In0.625Al0.375As0.875P0.125/In0.375Ga0.625As0.8125Sb0.1875 on InP(001) was studied in ML-HSE06 + SOC (remark: this method failed a lab check), where its barrier height for holes going from In0.625Al0.375As0.875P0.125 to In0.375Ga0.625As0.8125Sb0.1875 equals -0.44 eV.

A S-on-P substitution in cadmium diphosphide (CdP2) [P4_32_12, #96] (in the growth regime where the defect forms most readily) was studied in ML-r2SCAN with HSE06 band edges (remark: further charges may be stable), where its energy of defect formation with the Fermi level at the gap centre equals 1.44 eV.

The (332) surface plane of Mo2 Nb1 Rh3 [Imma, #74] was studied in ML-r2SCAN meta-GGA, where its work function Φ equals 4.58 eV.

Au5 Ba6 Sr4 Zn10 [P3, #143] was studied in ML-r2SCAN meta-GGA, where its predicted energy band gap equals 0.00 eV.

A neutral Hg vacancy in HgTe [P3221] (Hg-rich) was studied in ML-r2SCAN+rVV10, where its E_f equals 1.25 eV.

Ga1 K3 P2 [Cmmm, #65] was studied in ML-r2SCAN meta-GGA, where its CBM effective mass equals 0.42 m₀.

Within ML-r2SCAN meta-GGA, Ge10 Mn2 Sc1 [P2/m, #10] is found to have a predicted energy band gap of 0.00 eV.

La28Nb21HgO29 [Cmmm] was studied in ML-r2SCAN meta-GGA, where its shear modulus equals 59 GPa.

Mg3 Pt4 Ti1 [Pmma, #51] was studied in ML-r2SCAN meta-GGA, where its formation energy equals -0.92 eV per atom.

Within ML-r2SCAN+rVV10 with HSE06 band edges, Ca3SnO(100) (Pm-3m)/Si(100) (Fd-3m) is found to have a barrier height for holes going from Ca3SnO to Si of 1.04 eV.

A neutral Ta vacancy in Ir1 O9 Ta3 [P-1, #2] (in the tantalum-rich limit) was studied in ML-r2SCAN meta-GGA, where its E_f equals 9.40 eV.

Within ML-r2SCAN+rVV10 with HSE06 band edges, LaYO3(001) (Pnma)/MoTe2(0001) (P6_3/mmc) is found to have a barrier height for holes going from LaYO3 to MoTe2 of -0.98 eV.

Within ML-r2SCAN+U, Mg30 Ni1 O32 V1 [P4/mmm, #123] is found to have a bulk modulus B0 of 170 GPa.

Within ML-r2SCAN+rVV10 with HSE06 band edges, GaAs(110) (F-43m)/ZnS(100) (F-43m) is found to have a barrier height for holes going from GaAs to ZnS of 1.45 eV.

Within ML-r2SCAN meta-GGA, Ag2Ta4O11 [Cc] is found to have a CBM effective mass of 1.32 m₀.

Within ML-r2SCAN+rVV10, the (110) surface plane of Hg1 Mn1 S2 Te2 W1 [C222, #21] (from the bulk band edges) is found to have an ionization potential of 4.94 eV.

Within ML-r2SCAN+rVV10, HfTe3(001) (P2_1/m) on NiCl2(0001) (R-3m) (remark: this method failed a lab check) is found to have a W_sep of 0.24 J/m².

Within ML-G0W0 with spin-orbit coupling, Bi1 Cu1 Mo3 O12 [Pnma, #62] is found to have a predicted energy band gap of 2.04 eV.

Within ML-r2SCAN+rVV10, As1 Cs31 Ge1 Se33 Sn7 [Pma2, #28] is found to have a formation energy of -1.19 eV per atom.

Within ML-DD-RSH-CAM, Mg vacancy in MgTaIrZn [F-43m] (remark: further charges may be stable) is found to have a charge-state transition level (1+/0) referenced to the VBM of 0.03 eV.

Within ML-r2SCAN meta-GGA, Au2 Pd2 Y3 [Pbcm, #57] is found to have a shear modulus of 28.0 GPa.

Within ML-r2SCAN, quasi-harmonic to first order, Cr10 Mn3 Mo2 Rh3 Sb3 [F-43m, #216] is found to have an αV/3 at 300 K (r2SCAN) of 11.8 ppm/°C.

PZT 40/60 (Pb5Zr2Ti3O15) [Pmm2, #25] was studied in ML-r2SCAN meta-GGA, where its ion-clamped dielectric constant equals 5.90.

Within ML-r2SCAN meta-GGA, C1 La4 S8 [Pnma, #62] is found to have an ion-clamped dielectric constant of 6.13.